Surrogate-model predictions

Crystal	System	Theory	Binding energy evaluated at mid-gap [eV]
wurtzite GaN	C on the Ga sublattice directly beside substitutional Ta on the Ga site	ML-estimated HSE06	-0.1